Surrogate-model predictions

zincblende zinc(II) sulfide (#216), Ca–Se complex (Ca_Zn–Se_S) / ML-predicted DFT-HSE06 (remark: shallow levels aren't counted) / transition level ε(0/+) measured from the VBM 0.34 eV
beta-gallia (#12), Mo–Ga complex (Mo_Ga–Gaᵢ) / ML-predicted DFT-HSE06 / binding energy (Fermi level at the conduction band minimum, energy released on pairing) 0.8 eV
diamond cubic Si (Fd-3m), interstitial Si next to interstitial Si / ML-predicted DFT-HSE06 / binding energy (neutral defects, energy released on pairing) 3.64 eV
wurtzite zinc(II) oxide, Lu–K complex (Lu_Zn–Kᵢ) / ML-estimated DFT-HSE06 / binding energy (neutral defects, energy released on pairing) -0.45 eV
IGZO (#10), Ga–Re complex (Ga_Zn–Re_In), an ordered alloy / ML-predicted DFT-HSE06 (remark: shallow levels aren't counted) / transition level ε(4+/5+) measured from the VBM 0.82 eV
diamond (carbon), F–P complex (F_C–P_C) / estimated DFT-HSE06 (remark: shallow levels aren't counted) / transition level ε(2−/−) measured from the VBM 4.8 eV
tetragonal zirconium oxide, Kᵢ diffusion, charge state +1 / ML-DFT-r2SCAN / migration barrier 1.69 eV
β-silicon nitride, Be–Re complex (Be_Si–Re_Si) / ML-DFT-HSE06 (remark: shallow levels aren't counted) / transition level ε(0/+) measured from the VBM 0.58 eV
alpha-quartz germanium oxide, Fe–P complex (Fe_Ge–P_O) / surrogate DFT-HSE06 (remark: shallow levels aren't counted) / transition level ε(0/+) measured from the VBM 2.76 eV
HfSiO4 (I41/amd), In on Hf's site next to Ta on Hf's site / ML-estimated DFT-HSE06 (remark: shallow levels aren't counted) / transition level ε(0/+) measured down from the CBM 7.06 eV
fcc nickel, migration of the As_Ni–V_Ni pair / ML-predicted DFT-r2SCAN / migration barrier 1.25 eV
Cu2O (Pn-3m), C on Cu's site next to Li on Cu's site / ML-predicted DFT-HSE06 / binding energy (C_Cu[0] + Li_Cu[0] → (C_Cu-Li_Cu)[0], energy released on pairing) 0.32 eV
4H-silicon carbide, Asᵢ diffusion, charge state 0 / ML-DFT-r2SCAN / migration barrier 1.76 eV
w-aluminum nitride, Se–vacancy complex (Se_N–V_N) / ML-predicted DFT-HSE06 / binding energy (Se_N[+] + V_N[3+] → (Se_N-V_N)[4+], energy released on pairing) -1 eV
ZrSiO4 (I41/amd), S migration by the vacancy mechanism, zircon-type, on O's site, paired with a vacancy of O, charge +2 / surrogate DFT-r2SCAN / migration barrier 2.44 eV
zincblende gallium(III) phosphide, F–H complex (F_P–Hᵢ) / estimated DFT-HSE06 (remark: shallow levels aren't counted) / transition level ε(+/3+) measured from the VBM 0.06 eV
m-hafnium dioxide, Na–Sr complex (Na_Hf–Sr_Hf) / ML-estimated DFT-HSE06 / binding energy (neutral defects, energy released on pairing) 1.51 eV
θ-Al2O3 (C2/m), Y on Al's site next to interstitial Co / ML-predicted DFT-HSE06 (remark: shallow levels aren't counted) / transition level ε(−/0) measured from the VBM 5.97 eV
wurtzite beryllia, Taᵢ diffusion, charge state 0 / ML-estimated DFT-HSE06 / migration barrier 1.8 eV
wurtzite gallium(III) nitride (#186), vacancy–Li complex (V_N–Liᵢ) / estimated DFT-HSE06 / binding energy (V_N[−] + Liᵢ[+] → (V_N-Liᵢ)[0], energy released on pairing) 1.29 eV
low quartz (silicon dioxide), O–S complex (O_Si–S_O) / ML-estimated DFT-HSE06 (remark: shallow levels aren't counted) / transition level ε(3−/2−) measured from the VBM 7.76 eV
CuAu-I ordered In₀.₅Ga₀.₅As (#115), Fe–Ge complex (Fe_Ga–Ge_Ga), an ordered alloy / estimated DFT-HSE06 / binding energy (neutral defects, energy released on pairing) 0.56 eV
bixbyite scandium(III) oxide, Zrᵢ diffusion, charge state 0 / ML-estimated DFT-r2SCAN / migration barrier 1.72 eV
BN (F-43m), Co migration by the interstitial mechanism, zinc-blende, charge +1 / surrogate DFT-r2SCAN / migration barrier 0.93 eV